Task: estimate the ML model of a dielectric-dependent hybrid + SOC result for the SrZrO3/KTa0.25Sb0.75O3 heterojunction, strained to SrTiO3 (001) (remark: this method failed a lab check).
Answer: electron barrier from the first layer into the second -2.9 eV

Task: estimate the ML model of a dielectric-dependent hybrid + SOC result for the K0.5Ag0.5TaO3/YInO3 heterojunction, strained to K0.5Ag0.5TaO3 (001) (remark: this method failed a lab check).
Answer: electron barrier from the first layer into the second 1.2 eV

Task: estimate the ML model of a dielectric-dependent hybrid + SOC result for the Ba0.5Sr0.5ZrO3/KNbO3 heterojunction, strained to SrTiO3 (001) (remark: this method failed a lab check).
Answer: electron barrier from the first layer into the second -2.3 eV

Q: What does an ML model of a dielectric-dependent hybrid + SOC give for PbHf0.75Ti0.25O3/LaScO3 on SrTiO3(001) (remark: this method failed a lab check)?
A: The electron barrier from the first layer into the second is 2.2 eV.

Q: What does an ML model of a dielectric-dependent hybrid + SOC give for the KNb0.75Sb0.25O3/LaScO3 heterojunction, strained to Sr0.5Pb0.5Zr0.5Hf0.5O3 (001) (remark: this method failed a lab check)?
A: The electron barrier from the first layer into the second is 3.1 eV.

Task: estimate the ML model of a dielectric-dependent hybrid + SOC result for La0.5Y0.5InO3/Ba0.5Sr0.5TiO3 on K0.5Na0.5TaO3(001) (remark: this method failed a lab check).
Answer: electron barrier from the first layer into the second -1.5 eV

Task: estimate the ML model of a dielectric-dependent hybrid + SOC result for the β-AlGaO3/β-Al0.5In0.25Ga1.25O3 heterojunction, strained to β-Al0.25In0.25Ga1.5O3 (001) (remark: this method failed a lab check).
Answer: electron barrier from the first layer into the second -0.7 eV

Task: estimate the ML model of a dielectric-dependent hybrid + SOC result for the β-(Al0.25Ga0.75)2O3/β-Al0.5In0.25Ga1.25S3 heterojunction, strained to β-In0.25Ga1.75O3 (010) (remark: this method failed a lab check).
Answer: electron barrier from the first layer into the second -0.2 eV

Task: estimate the ML model of a dielectric-dependent hybrid + SOC result for β-Al1.25In0.5Ga0.25O3/β-Al0.25In0.25Ga1.5O3 on β-AlIn0.5Ga0.5O3(−201) (remark: this method failed a lab check).
Answer: electron barrier from the first layer into the second -0.6 eV

Task: estimate the ML model of a dielectric-dependent hybrid + SOC result for the β-Al0.25In0.25Ga1.5O3/β-Al0.5Sc0.25Ga1.25O3 heterojunction, strained to β-Al0.25Ga1.75O3 (001) (remark: this method failed a lab check).
Answer: electron barrier from the first layer into the second 0.6 eV

Task: estimate the ML model of a dielectric-dependent hybrid + SOC result for the β-Al1.25In0.5Ga0.25O3/β-Al0.5In0.25Ga1.25O3 heterojunction, strained to β-Al0.25In0.5Ga1.25O3 (010) (remark: this method failed a lab check).
Answer: electron barrier from the first layer into the second -0.2 eV

Q: What does an ML model of a dielectric-dependent hybrid + SOC give for the CaSnO3/NaSbO3 heterojunction, strained to SrTiO3 (001) (remark: this method failed a lab check)?
A: The electron barrier from the first layer into the second is -2.0 eV.

Task: estimate the ML model of a dielectric-dependent hybrid + SOC result for the β-(In0.125Ga0.875)2O3/β-AlGaO3 heterojunction, strained to β-Al0.75In0.25GaO3 (−201) (remark: this method failed a lab check).
Answer: electron barrier from the first layer into the second 0.9 eV

Task: estimate the ML model of a dielectric-dependent hybrid + SOC result for Ba0.5Sr0.5HfO3/LaAl0.25Sc0.75O3 on Sr0.5Pb0.5SnO3(001) (remark: this method failed a lab check).
Answer: electron barrier from the first layer into the second 0.7 eV

Task: estimate the ML model of a dielectric-dependent hybrid + SOC result for CaZrO3/La0.5Bi0.5In0.5Y0.5O3 on Ba0.5Sr0.5HfO3(001) (remark: this method failed a lab check).
Answer: electron barrier from the first layer into the second -0.7 eV

Q: What does an ML model of a dielectric-dependent hybrid + SOC give for La0.5Bi0.5Al0.25Sc0.75O3/NaNbO3 on PrScO3(001) (remark: this method failed a lab check)?
A: The electron barrier from the first layer into the second is -1.1 eV.

Q: What does an ML model of a dielectric-dependent hybrid + SOC give for KTaO3/AgNbO3 on KTaO3(001) (remark: this method failed a lab check)?
A: The electron barrier from the first layer into the second is -0.6 eV.

Task: estimate the ML model of a dielectric-dependent hybrid + SOC result for KNbO3/Ba0.5Ca0.5TiO3 on PbHf0.25Ti0.75O3(001) (remark: this method failed a lab check).
Answer: electron barrier from the first layer into the second 0.6 eV

Q: What does an ML model of a dielectric-dependent hybrid + SOC give for the LaInO3/KTaO3 heterojunction, strained to PbHf0.75Ti0.25O3 (001) (remark: this method failed a lab check)?
A: The electron barrier from the first layer into the second is -1.4 eV.

Q: What does an ML model of a dielectric-dependent hybrid + SOC give for KTa0.5Sb0.5O3/PbHfO3 on SrTiO3(001) (remark: this method failed a lab check)?
A: The electron barrier from the first layer into the second is -0.9 eV.

Task: estimate the ML model of a dielectric-dependent hybrid + SOC result for β-Al0.5In0.25Ga1.25O3/β-AlIn0.25Ga0.75O3 on β-Al1.25Ga0.75O3(010) (remark: this method failed a lab check).
Answer: electron barrier from the first layer into the second 0.4 eV

Task: estimate the ML model of a dielectric-dependent hybrid + SOC result for the β-AlIn0.5Ga0.5O3/β-(Al0.25Ga0.75)2O3 heterojunction, strained to β-Al0.25Ga1.75O3 (001) (remark: this method failed a lab check).
Answer: electron barrier from the first layer into the second 0.3 eV

Q: What does an ML model of a dielectric-dependent hybrid + SOC give for β-Al1.25Ga0.75O3/β-Al1.5In0.5O3 on β-Ga2O3(−201) (remark: this method failed a lab check)?
A: The electron barrier from the first layer into the second is 0.0 eV.

Task: estimate the ML model of a dielectric-dependent hybrid + SOC result for La0.5Y0.5LuO3/La0.5Bi0.5In0.5Lu0.5O3 on SrSnO3(001) (remark: this method failed a lab check).
Answer: electron barrier from the first layer into the second -2.0 eV

Task: estimate the ML model of a dielectric-dependent hybrid + SOC result for BiScO3/KTa0.25Nb0.75O3 on BaTiO3(001) (remark: this method failed a lab check).
Answer: electron barrier from the first layer into the second -1.2 eV

Task: estimate the ML model of a dielectric-dependent hybrid + SOC result for the BiAlO3/AgTa0.5Nb0.5O3 heterojunction, strained to NdGaO3 (001) (remark: this method failed a lab check).
Answer: electron barrier from the first layer into the second 0.0 eV

Task: estimate the ML model of a dielectric-dependent hybrid + SOC result for the β-(Al0.125Ga0.875)2O3/β-Al0.75In0.5Ga0.75O3 heterojunction, strained to β-In0.25Ga1.75O3 (001) (remark: this method failed a lab check).
Answer: electron barrier from the first layer into the second 0.0 eV

Q: What does an ML model of a dielectric-dependent hybrid + SOC give for the β-(Al0.625Ga0.375)2O3/β-(Al0.75Ga0.25)2O3 heterojunction, strained to β-AlGaO3 (−201) (remark: this method failed a lab check)?
A: The electron barrier from the first layer into the second is 0.2 eV.

Q: What does an ML model of a dielectric-dependent hybrid + SOC give for β-Al0.25Ga1.75O3/β-Al0.25In0.5Ga1.25O3 on β-Al1.5Ga0.5O3(010) (remark: this method failed a lab check)?
A: The electron barrier from the first layer into the second is -0.7 eV.

Task: estimate the ML model of a dielectric-dependent hybrid + SOC result for the BaHf0.25Ge0.75O3/LaAl0.75Lu0.25O3 heterojunction, strained to YGa0.25Lu0.75O3 (001) (remark: this method failed a lab check).
Answer: electron barrier from the first layer into the second 2.8 eV

Q: What does an ML model of a dielectric-dependent hybrid + SOC give for the Ba0.5Sr0.5TiO3/CaZrO3 heterojunction, strained to Ba0.5Sr0.5Hf0.25Sn0.75O3 (001) (remark: this method failed a lab check)?
A: The electron barrier from the first layer into the second is 2.1 eV.

Q: What does an ML model of a dielectric-dependent hybrid + SOC give for β-In0.5Ga1.5O3/β-Al1.5Ga0.5O3 on β-Al0.25Ga1.75O3(010) (remark: this method failed a lab check)?
A: The electron barrier from the first layer into the second is 2.0 eV.